Approximate values from a learned model for known or invented materials (not simulated directly).

## Ga4GeSe7 in Pc, at 300 K
ML-r2SCAN+rVV10 results
four phonon percent of heat carrying phonons scattering: 14

## CdSnAsP in Cc, 300 K
ML-r²SCAN results
four phonon percent of heat carrying phonons scattering: 17

## BaYCuTe<sub>3</sub> in Cmcm, 300 K
ML-r2SCAN+rVV10 results
four phonon percent of heat carrying phonons scattering: 12

## CrVMoO<sub>6</sub> in P4<sub>2</sub>nm, 300 K
ML-r2SCAN+U results
four phonon percent of heat carrying phonons scattering: 6

## AgVS2 in P63/mmc, at 300 K
ML-r²SCAN results
four phonon percent of heat carrying phonons scattering: 17

## pyroxene CaNiGe<sub>2</sub>O<sub>6</sub>, 300 K
ML-r2SCAN+U results
four phonon percent of heat carrying phonons scattering: 6

## CaNb2O4 in Pbcm, at 300 K
ML-r²SCAN results
four phonon percent of heat carrying phonons scattering: 2.9

## CoAl<sub>4</sub>Y<sub>2</sub>O<sub>10</sub> in P2<sub>1</sub>/c, 300 K
ML-r2SCAN+U results
four phonon percent of heat carrying phonons scattering: 8

## AuAlTeS in Cc, at 300 K
ML-r²SCAN results
four phonon percent of heat carrying phonons scattering: 25

## KBaSnSbO<sub>3</sub>F<sub>3</sub> in P2<sub>1</sub>/c, 300 K
ML-r²SCAN results
four phonon percent of heat carrying phonons scattering: 14

## thorium(IV) phosphide in I-43d, 300 K
ML-r2SCAN+rVV10 results
four phonon percent of heat carrying phonons scattering: 3.5

## BaCuYTe<sub>2</sub>Se in Cmcm, 300 K
ML-r2SCAN+rVV10 results
four phonon percent of heat carrying phonons scattering: 9

## K<sub>2</sub>InIO<sub>6</sub> in P-4m2, 300 K
ML-r²SCAN results
four phonon percent of heat carrying phonons scattering: 17

## Zn<sub>2</sub>YbSbO<sub>6</sub> in P2<sub>1</sub>/c, 300 K
ML-r²SCAN results
four phonon percent of heat carrying phonons scattering: 15

## PdSiS in P213, at 300 K
ML-r²SCAN results
four phonon percent of heat carrying phonons scattering: 2.8

## Y<sub>2</sub>VO<sub>6</sub> in P2<sub>1</sub>/c, 300 K
ML-r²SCAN results
four phonon percent of heat carrying phonons scattering: 10

## pyrochlore lutetium stannate, 300 K
ML-r²SCAN results
four phonon percent of heat carrying phonons scattering: 22

## KZn2GaO4 in I-42m, evaluated at temperature T = 300 K
ML-r²SCAN results
four phonon percent of heat carrying phonons scattering: 11

## Ba2SrGa2As4 in C2/m, at 300 K
ML-r2SCAN+rVV10 results
four phonon percent of heat carrying phonons scattering: 7

## Zn2HgCdSe4 in I-42m, at 300 K
ML-r2SCAN+rVV10 results
four phonon percent of heat carrying phonons scattering: 28

## SrYBiTe<sub>2</sub>Se in Cmcm, 300 K
ML-r2SCAN+rVV10 results
four phonon percent of heat carrying phonons scattering: 11

## K7V3Cr12Br6Cl36 in P-42m, at 300 K
ML-r2SCAN+U results
four phonon percent of heat carrying phonons scattering: 13

## Ag<sub>9</sub>GaS<sub>6</sub> in P1, 300 K
ML-r2SCAN+rVV10 results
four phonon percent of heat carrying phonons scattering: 28

## GaCu<sub>2</sub>O<sub>4</sub> in C2/c, 300 K
ML-r²SCAN results
four phonon percent of heat carrying phonons scattering: 4.2

## Y<sub>2</sub>IrS<sub>6</sub> in P2<sub>1</sub>/c, 300 K
ML-r²SCAN results
four phonon percent of heat carrying phonons scattering: 6

## K4CuAgAs2 in C2/m, at 300 K
ML-r2SCAN+rVV10 results
four phonon percent of heat carrying phonons scattering: 13

## Ti<sub>4</sub>As<sub>3</sub>PO<sub>18</sub> in P2<sub>1</sub>, 300 K
ML-r²SCAN results
four phonon percent of heat carrying phonons scattering: 23

## AgZnPS4 in I-4, at 300 K
ML-r2SCAN+rVV10 results
four phonon percent of heat carrying phonons scattering: 23

## Cs<sub>2</sub>CdGeTe<sub>4</sub> in I-42m, 300 K
ML-r2SCAN+rVV10 results
four phonon percent of heat carrying phonons scattering: 12

## GeTiO4 in P21212, at 300 K
ML-r²SCAN results
four phonon percent of heat carrying phonons scattering: 4.5

## CaAgSiO<sub>4</sub>F in C2/c, 300 K
ML-r²SCAN results
four phonon percent of heat carrying phonons scattering: 15

## Y2SiO4S in Pbcm, at 300 K
ML-r²SCAN results
four phonon percent of heat carrying phonons scattering: 5.2